Machine-learning estimates, not calculations

monoclinic HfO₂ [#14], Fe atom occupying a Hf lattice site next to a Sc atom occupying a Hf lattice site (Fe_Hf–Sc_Hf) | estimated HSE | association energy (Fe_Hf¹⁺ + Sc_Hf¹⁻ -> (Fe_Hf-Sc_Hf)⁰, positive = bound): 0.35 eV
hafnon (HfSiO₄), Mg atom occupying a Hf lattice site next to Cu in an interstitial position (Mg_Hf–Cuᵢ) | ML-predicted HSE | association energy (Mg_Hf²⁻ + Cuᵢ¹⁻ -> (Mg_Hf-Cuᵢ)³⁻, positive = bound): -0.27 eV
GaN, Mo atom occupying a Ga lattice site next to a Ga interstitial (Mo_Ga–Gaᵢ) | ML-HSE | association energy (neutral defects, positive = bound): 1.96 eV
4H-carborundum, manganese replacing carbon paired with arsenic replacing silicon | ML-HSE | association energy (neutral defects, positive = bound): 2.32 eV
ZnO, Hf atom occupying a Zn lattice site next to a Zn vacancy defect (Hf_Zn–Vac_Zn) | ML-HSE | association energy (Hf_Zn²⁺ + Vac_Zn²⁻ -> (Hf_Zn-Vac_Zn)⁰, positive = bound): 2.23 eV
zinc-blende GaP [F-43m], Cl on P's site next to Mo on Ga's site | ML-predicted HSE | association energy (EF = Ev + Eg/2, positive = bound): 0.94 eV
cubic Y₂O₃, Y vacancy defect next to Li in an interstitial position (Vac_Y–Liᵢ) | surrogate HSE | association energy (neutral defects, positive = bound): 5.1 eV
cubic Sc2O3 [Ia-3], Ag on Sc's site next to In on Sc's site | ML-predicted HSE | association energy (Ag_Sc¹⁻ + In_Sc⁰ -> (Ag_Sc-In_Sc)¹⁻, positive = bound): 0.1 eV
cubic BN [#216], Sc atom occupying a B lattice site next to O in an interstitial position (Sc_B–Oᵢ) | ML-predicted HSE | association energy (Sc_B⁰ + Oᵢ²⁻ -> (Sc_B-Oᵢ)²⁻, positive = bound): 1.53 eV
α-quartz GeO₂ [#152], Mg atom occupying a Ge lattice site next to a P atom occupying a Ge lattice site (Mg_Ge–P_Ge) | estimated HSE | association energy (Mg_Ge¹⁻ + P_Ge¹⁺ -> (Mg_Ge-P_Ge)⁰, positive = bound): 1.45 eV
sapphire (Al₂O₃), Sb atom occupying an Al lattice site next to Co in an interstitial position (Sb_Al–Coᵢ) | ML-HSE | association energy (neutral defects, positive = bound): 1.29 eV
InP, C atom occupying an In lattice site next to a Lu atom occupying an In lattice site (C_In–Lu_In) | ML-predicted HSE | association energy (neutral defects, positive = bound): 0.24 eV
monoclinic Ga₂O₃, Ni atom occupying a Ga lattice site next to a Sc atom occupying a Ga lattice site (Ni_Ga–Sc_Ga) | surrogate HSE | association energy (neutral defects, positive = bound): 0.01 eV
alpha-quartz SiO₂, Cu in an interstitial position next to F in an interstitial position (Cuᵢ–Fᵢ) | surrogate HSE | association energy (EF = Ev + Eg/2, positive = bound): 1.45 eV
wurtzite AlN [P63mc], Sr on Al's site next to Te on N's site | ML-HSE | association energy (Sr_Al¹⁺ + Te_N³⁺ -> (Sr_Al-Te_N)⁴⁺, positive = bound): 2.17 eV
GaAs, O atom occupying an As lattice site next to N in an interstitial position (O_As–Nᵢ) | ML-estimated HSE | association energy (O_As¹⁺ + Nᵢ¹⁻ -> (O_As-Nᵢ)⁰, positive = bound): 1.74 eV
bixbyite In2O3 [Ia-3], Fe on In's site next to Nb on In's site | ML-HSE | association energy (Fe_In⁰ + Nb_In²⁺ -> (Fe_In-Nb_In)²⁺, positive = bound): 0.15 eV
Si, substitutional Ge impurity next to a substitutional Ru impurity (Ge_Si–Ru_Si) | ML-predicted HSE | association energy (Ge_Si⁰ + Ru_Si²⁺ -> (Ge_Si-Ru_Si)²⁺, positive = bound): 0 eV
β-Si₃N₄, Be atom occupying a Si lattice site next to H in an interstitial position (Be_Si–Hᵢ) | estimated HSE | association energy (p-type limit, EF = Ev, positive = bound): 0.92 eV
zinc-blende Si₀.₅Ge₀.₅ [#216], S atom occupying a Si lattice site next to N in an interstitial position (S_Si–Nᵢ), ordered alloy structure | ML-estimated HSE | association energy (neutral defects, positive = bound): 1.16 eV
monoclinic ordered Hf₀.₅Zr₀.₅O₂ [#7], P atom occupying a Zr lattice site next to Fe in an interstitial position (P_Zr–Feᵢ), ordered alloy structure | estimated HSE | association energy (P_Zr¹⁺ + Feᵢ⁴⁺ -> (P_Zr-Feᵢ)⁵⁺, positive = bound): 0.78 eV
hexagonal La2O3 [P-3m1], C on La's site next to a vacancy of La | ML-predicted HSE | association energy (C_La¹⁺ + Vac_La⁰ -> (C_La-Vac_La)¹⁺, positive = bound): 0.88 eV
Ge, substitutional C impurity next to a substitutional Ti impurity (C_Ge–Ti_Ge) | ML-estimated HSE | association energy (n-type limit, EF = Ec, positive = bound): 0.35 eV
rhombohedral LaAlO₃ [#167], Ca atom occupying an Al lattice site next to a Cl atom occupying an O lattice site (Ca_Al–Cl_O) | ML-estimated HSE | association energy (n-type limit, EF = Ec, positive = bound): 0.5 eV